Estimates for ideal, clean interfaces

I-4 Zr3Te(110) covered by Pmmn Cu3Sn(001)
functional: ML-r²SCAN+rVV10
work of separation: 3.22 J/m²

Fm-3m PtSn2(111) on R-3 CrI3(0001)
functional: ML-r²SCAN+rVV10
remark: this method failed a lab check: work of separation
work of separation: 0.44 J/m²

Cmc2_1 Zn2PN3(100) covered by Pnma dinickel silicide (001)
functional: ML-r²SCAN+rVV10
remark: this method failed a lab check: work of separation
work of separation: 1.84 J/m²

Cmcm ScGe(111) on Fm-3m LaMg3(111)
functional: ML-r²SCAN+rVV10
work of separation: 1.68 J/m²

Pm-3m LuMg(100) covered by Fm-3m dysprosium dihydride (111)
functional: ML-r²SCAN+rVV10
work of separation: 1.52 J/m²

P63/mmc V2AlC(0001) on Fd-3m MgRh2O4(111)
functional: ML-r²SCAN+rVV10
remark: this method failed a lab check: work of separation
work of separation: 4.05 J/m²

P42/n Hf3Ge(110) on I4/mmm TiH2(101)
functional: ML-r²SCAN+rVV10
work of separation: 3.21 J/m²

I4_1/amd yttrium disilicide (101) covered by Pa-3 palladium diantimonide (110)
functional: ML-r²SCAN+rVV10
work of separation: 1.92 J/m²

P6/mmm tantalum diboride (10-12) covered by Fm-3m platinum(111)
functional: ML-r²SCAN+rVV10
work of separation: 4.74 J/m²

P4/mmm CoPt(001) on Fd-3m Ge(110)
functional: ML-r²SCAN+rVV10
remark: this method failed a lab check: work of separation
work of separation: 3.53 J/m²

Fm-3m lithium chloride (100) covered by I-42d copper gallium sulfide (101)
functional: ML-r²SCAN+rVV10
work of separation: 0.24 J/m²

Cmce BaSiN2(010) covered by Pm-3m HfIr3(110)
functional: ML-r²SCAN+rVV10
remark: this method failed a lab check: work of separation
work of separation: 1.29 J/m²

I4_1/a strontium molybdate (112) covered by Im-3m vanadium(110)
functional: ML-r²SCAN+rVV10
remark: this method failed a lab check: work of separation
work of separation: 2.6 J/m²

Fm-3m rubidium oxide (110) covered by P4_132 Ta3Al2C(110)
functional: ML-r²SCAN+rVV10
remark: this method failed a lab check: work of separation
work of separation: 2.02 J/m²

Fm-3m ScB12(100) on I4/mmm NbGa3(001)
functional: ML-r²SCAN+rVV10
work of separation: 3.45 J/m²

I4/mcm Fe2B(001) on R-3m CaCN2(01-12)
functional: ML-r²SCAN+rVV10
remark: this method failed a lab check: work of separation
work of separation: 0.93 J/m²